Machine-learned estimates follow: all values approximate what the named method would give, and none is a calculation or measurement. Some random noise has been added.

Next is a pair of adjacent defects in Sc2O3 comprising an interstitial Ru atom and P occupying one O site, where ML-HSE06 puts the pair dissociation energy (energy needed to split the neutral pair into isolated neutral defects) at about 3.7 eV.
For the work of separation for Sr-ended SrHfO3(101) (orthorhombic perovskite structure) covered first with 0.46 ML of F and then with Co(0001) (remark: this method failed a lab check: a work of adhesion's change between two substrates), the ML-r2SCAN+rVV10 value is about 1.43 J/m².
Using ML-HSE06, we find that the defect binding energy (pair and separate parts all uncharged, positive means bound) for the S monovacancy with one As atom in place of a host S atom as its nearest neighbour in monolayer MoS2 is about 1.5 eV.
The ML-r2SCAN data give the work of adhesion (energy per area to part the interface into relaxed surfaces, leaving the impurity where the energy is lower) for an overlayer of Tl(0001) on TaSi2(10-11) (C40 structure) with Si at an areal density of 6.8 nm^-2 at the buried interface (remark: not checked against measurements) as 0.9 J/m².
ML-HSE06 | an adsorbed Al atom immediately neighbouring a single Au adatom in monolayer WSe2 | pair binding energy (energy of the isolated neutral defects minus that of the neutral pair) | 2.7 eV
Within ML-r2SCAN+rVV10, the work of separation after relaxation for an interface holding Mg at 2.0 atoms per nm² between Tl(0001) and MoSi2(001) (molybdenum disilicide structure) (remark: this method has passed no lab check, and failed one on pairs that react) comes to 1.5 J/m2.
Going by ML-HSE06, the interstitial trapping energy (energy before capture minus energy after, neutral charge states throughout) for Au at an interstitial site trapped by the Ga4V complex in germanium should be 4.66 eV.
Question: For the W_i defect immediately neighbouring vanadium substituting for Si in zircon, ZrSiO4, what is the neutral-state binding energy in ML-HSE06? Answer: about 1.84 eV.
With exchange and correlation described by ML-HSE06, the stepwise interstitial binding energy for silicon containing an extra N atom between lattice sites attached to the vacancy-centred Mg3V cluster (remark: all defects neutral) is 4.08 eV.
This section concerns the Al3Sc(111)/Al-ended 211 MAX-type V2AlC(0001) interface after the addition of 9.6 atoms of N per square nanometre (remark: not checked against measurements), whose film-substrate work of separation (including relaxation, with the impurity remaining on the surface where it is more stable) in ML-r2SCAN is 1.7 J/m².
ML-r2SCAN puts the bulk-to-interface transfer energy (dopant energy at the best interface site minus that in the semiconductor) for interstitial Pd at the buried interface of amorphous SiO2-covered SiGe3(001) (remark: an idealized interface; a learned potential made the glass) at -1.31 eV.
